# A fitted model's guesses for real and hypothetical materials (not calculations)

ML-r2SCAN+rVV10 run on Zr3O(0001) [R-3c]/Al2O3(0001) [R-3c] (remark: this method failed a lab check) finished: work of separation = 2.28 J/m2
an ML model of a learned potential run on Si0.57Sr0.37Mg0.06O1.14N0.29 glass finished: density = 3.41 g/cm3
ML-HSE run on BaNi10Y in #47 finished: estimated electronic band gap = 0.00 eV
ML-HSE06 with spin–orbit coupling run on Zn0.6875Cd0.3125Se/In0.4375Al0.5625As on Zn0.8125Cd0.1875Se0.5625Te0.4375(001) (remark: this method failed a lab check) finished: valence-band offset (Zn0.6875Cd0.3125Se minus In0.4375Al0.5625As) = -0.54 eV
ML-r2SCAN+rVV10 run on monolayer ZrNCl on NiSi2(110) finished: work of adhesion W_adh for rigid separation = 0.28 J/m2
ML-r2SCAN with HSE06 band edges run on AGS (AgGaS2) in #33, P dopant on a S site, at the allowed chemical potentials that minimize its formation energy (remark: further charges may be stable) finished: defect formation energy at mid-gap = 0.95 eV
ML-r2SCAN+rVV10 run on LaSn3(110) [Pm-3m]/TiAlN2(001) [P4/mmm] [rock salt (100)] (remark: this method failed a lab check) finished: work of separation = 1.46 J/m2
ML-r²SCAN run on Sc3RuAg2 in P4/mmm, (110) surface finished: γ_surf = 1.43 J/m2